Estimates, from a fitted model

For each compound: ML-estimated longitudinal sound velocity [m/s]; ML-estimated volume per atom [Å³/atom]; ML-estimated shear modulus G [GPa]; ML-estimated coefficient of thermal conductivity [W/(m K)]; ML-estimated Debye temperature [K]
BeSb [Pbca] is 5066, 19.03, 53, 13.5, 359
Co0.2Ru0.8 is 6384, 13.15, 157, 51, 503
Hf2ScC is 4666, 18.14, 66, 22.7, 320
Na3Sr5CdP5 is 4689, 26.4, 27.7, 1.54, 297
Eu0.75La0.25FeP2 is 5128, 18.51, 58, 3.44, 360
Cu2Al0.07Ge0.93Se3 [Imm2] is 3682, 21.7, 22.6, 1.66, 245
Cs4PrCl7 is 2798, 38.8, 7.3, 0.54, 142
Hf3AlCN is 5679, 14.57, 126, 17.5, 429
Yb2Cu2Ga is 3466, 20.3, 26.0, 22.7, 213
Cr2O8SrTl2 is 3858, 15.83, 23.6, 1.80, 260
MnSi2 [P6422] is 8176, 12.11, 129, 10.0, 751
V0.14Ta0.86Se2 is 3169, 21.7, 26.5, 3.22, 202
Zr1.12Cd0.392Mg0.588Sb0.9 is 4696, 22.1, 49.0, 7.4, 283
Sr2BaSb2 is 3311, 41.3, 15.8, 1.93, 179
Na2Ru2Si2O9 is 6451, 10.99, 54, 4.70, 515
EuB5.95Ga0.05 is 7586, 10.55, 101, 18.1, 622
RbCaAs4Ru4 is 4055, 20.1, 36.4, 12.0, 251
ErMo2 [Fd-3m] is 4623, 19.27, 49.1, 23.8, 269
Mo2AlC is 6815, 12.98, 112, 27.5, 510
HoNi0.9Mn0.1Sb is 4504, 20.9, 57, 2.29, 307
TiZnIn2Co2 is 4950, 15.79, 59, 12.7, 329
Na2Co3V2O8(OH)2 is 5697, 11.13, 36.1, 2.19, 441
ZrCdNi2Sb2 is 4482, 19.37, 44.8, 2.58, 284
IrTi2 is 5104, 15.64, 68, 15.0, 329
Mn1.071Ag0.02Zn0.009Te0.94Hg0.06 [P6_3/mmc] is 3480, 25.4, 19.4, 1.31, 189
Tb2TlAs4BrO9 is 3983, 17.06, 25.9, 1.44, 269
NaInSiSe4 is 2932, 27.5, 10.7, 1.04, 179